{"formula": "triclinic LaAlBr6 (001) surface", "sg": "P-1, No. 2", "xc": "ML-RPBE", "OOH adsorption energy (RPBE) [eV]": 4.80}
{"formula": "cubic TiN (100) contact on tetragonal ScVO4 (101)", "xc": "ML-r²SCAN+rVV10 with HSE06 band edges", "remark": "this method failed a lab check", "electron Schottky barrier [eV]": 0.25}
{"formula": "tetragonal Cs2KBi", "sg": "P4212, No. 90", "xc": "ML-r²SCAN+rVV10", "m_e* [m0]": 0.159}
{"formula": "amorphous Al0.53Hf0.33Y0.14O1.45N0.14", "xc": "ML-r²SCAN+rVV10", "remark": "a learned potential made the glass", "mass density ρ_m [g cm⁻³]": 5.95}
{"formula": "YNbO4", "sg": "I41/a", "xc": "ML-DFT-HSE06", "ion-clamped dielectric constant": 4.15}
{"formula": "amorphous B2O3-ZrO2-CaO (31.5 mol% ZrO2 and 31.5 mol% CaO, balance B2O3)", "xc": "ML-DFT-r2SCAN", "remark": "a learned potential made the glass", "DC dielectric constant": 10.1}
{"formula": "monoclinic ZnCd3AsP3", "sg": "C2/c, No. 15", "xc": "ML-DFT-HSE06", "predicted energy band gap [eV]": 1.02}
{"formula": "BL CrIrTe3", "xc": "ML-r²SCAN+rVV10", "remark": "this method failed a lab check", "W_sep [J m⁻²]": 0.489}